Estimates, from a fitted model

# ML-estimated band gap [electron-volts]; ML-estimated melting point [K]; ML-estimated thermal conductivity [W/(cm K)]; ML-estimated Debye temperature [K]; ML-estimated coefficient of linear thermal expansion [ppm/K]
Sr3Ti3Tl2Hg3Se13: 1.56, 1048, 0.00387, 166, 14
Rb3Ta2AsSe11: 1.53, 930, 0.0061, 151, 28
SnAs2Se4.2S1.8: 1.57, 652, 0.0111, 174, 20
Rb2CdBr4: 4.14, 776, 0.0068, 129, 32
BiRe3O12: 3.00, 897, 0.0152, 226, 15
Al0.89Ga0.11P: 2.48, 2104, 0.239, 511, 3.9
Re0.9Ti0.1O3: 2.13, 1309, 0.212, 342, 3.5
Si2.94Sn0.06N4: 4.99, 2215, 0.370, 929, 2.7
RbSmGeSe3.76Co0.24: 1.63, 1185, 0.0070, 181, 18
Al0.9In0.1N: 4.96, 2378, 0.189, 820, 4.2
Ca2Gd0.2Tb0.8InSe5: 2.23, 1461, 0.0093, 230, 13
In2Na2SiSe6: 2.64, 967, 0.0094, 176, 14
Cu2I2O: 1.15, 814, 0.0122, 160, 20
Rb3In2As3O12: 3.95, 1452, 0.0245, 337, 16
Sr0.6Ba2.4Bi1.06N0.97O0.05: 0.84, 1371, 0.0092, 163, 15
Ru0.5Ti0.5ClO: 1.29, 1058, 0.0467, 273, 13
Ag2SiSe2.5S0.5: 1.94, 929, 0.00178, 177, 11
HoHO2: 5.58, 1674, 0.0354, 399, 11
Sr3Ho2Mn2S2O5: 1.91, 2025, 0.0221, 336, 12
SbTeBr: 1.35, 675, 0.0104, 148, 24
Ag3SBr0.59I0.41: 1.03, 922, 0.00246, 141, 22
Ir0.91Se1.97S0.03: 0.80, 1497, 0.0493, 246, 9
Li4.52Cr0.48TeO6: 2.78, 1417, 0.0233, 581, 20
FeDySr3O6: 2.24, 2032, 0.0229, 415, 11